{"compound": "triclinic GaGe16V7O40", "space_group": "P-1", "method": "ML-HSE06 hybrid DFT", "predicted energy band gap [eV]": 2.2}
{"compound": "Cmcm La3TaO7(001) on I-42d AgGaSe2(110)", "method": "ML-r2SCAN+rVV10", "remark": "this method failed a lab check", "interface separation energy [J m-2]": 1.0}